These calculated values have been blurred a little, so none is exact

- zinc-blende ZnTe, diffusing Ru interstitials in the 0 charge state, unpaired electrons: 2: approximate r2SCAN (remark: The search reached its limit of time before it had tried every likely hop, so a lower path is likelier than usual) long-range migration barrier (in all three dimensions) 0.51 eV
- zinc-blende ZnSe (F-43m), Cl on Se's site next to In on Zn's site: approximate HSE06 binding energy (positive if they attract) (Fermi level at the valence band's top) -0.59 eV
- 4H-SiC (P63mc), nearest-neighbor pair of a F atom occupying a C site and a Be atom occupying a Si site: approximate HSE06 binding energy for all-neutral constituents 6.35 eV
- bulk hexagonal BN, beryllium in place of one boron atom paired with a Si_B substitution: approximate HSE06 ε(+1/0) above the valence band maximum 0.01 eV
- monoclinic HfO2 (P21/c), S on the O site beside an In_Hf substitution: approximate HSE06 (remark: a level of In_Hf–S_O may be missing) fixed-charge binding energy for In_Hf(-1) + S_O(+2) → In_Hf–S_O(+1) 1.29 eV
- β-Si3N4, H interstitial next to an extra, interstitial H atom: approximate HSE06 0/-2 thermodynamic level (from VBM) 5.66 eV
- wurtzite GaN, F at a N site next to a Fe atom occupying a Ga site: approximate HSE06 ε(+2/+1) measured down from the conduction band edge 1.97 eV
- monoclinic ZrO2, Al_Zr-Ca_Zr pair: approximate HSE06 (remark: the host may rearrange around Al_Zr–Ca_Zr(+1); a lower state of Al_Zr–Ca_Zr(+1) may be missing; the host may rearrange around Al_Zr–Ca_Zr(0)) ε(+1/0) above the valence band maximum 0.72 eV